Estimated by a model fitted to DFT

When hexagonal C(0001)/CaCu5-type YCo5(0001) is calculated with surrogate r2SCAN+rVV10, the interfacial work of separation is 1.1 J m⁻².
When the YF3(010)/Ca(001) interface is calculated with surrogate r2SCAN+rVV10 (remark: this method failed a lab check: a work of adhesion's change between two substrates), the interfacial work of separation is 0.7 J m⁻².
When Fd-3m TiW(100) [bcc (100)] on F-43m InSb(110) is calculated with surrogate r2SCAN+rVV10 (remark: this method failed a lab check: work of separation), the interfacial work of separation is 2.3 J m⁻².
When fcc Pt(111)/tetragonal SrS2(100) is calculated with surrogate r2SCAN+rVV10 (remark: this method failed a lab check: work of separation), the interfacial work of separation is 1.9 J m⁻².
When Fd-3m Bi2Ru2O7(110) on R-3m PdCoO2(0001) is calculated with surrogate r2SCAN+rVV10, the interfacial work of separation is 2.9 J m⁻².
When P4/mmm CuAu(110) on Pm-3m TbZn(110) is calculated with surrogate r2SCAN+rVV10, the interfacial work of separation is 2.9 J m⁻².
When Pnnm PtGe2(110) on Fddd TiSi2(001) is calculated with surrogate r2SCAN+rVV10, the interfacial work of separation is 2.1 J m⁻².
When P4/nmm LaCuOS(001) on I41/amd BaCu2O2(001) is calculated with surrogate r2SCAN+rVV10, the interfacial work of separation is 1.9 J m⁻².